* tetragonal Bi$_{2}$OSe$_{2}$ (No. 129), Cl incorporated on the O sublattice, under the most favorable growth conditions for the defect: ML-r2SCAN with HSE06 band edges (remark: further charges may be stable) formation energy ΔE$_{f}$ with the Fermi level at the center of the bandgap 1.1 eV
* Pd5B2 on 4H-SiC(0001): ML-r2SCAN with HSE06 band edges (remark: this method failed a lab check) electron injection barrier 1.5 eV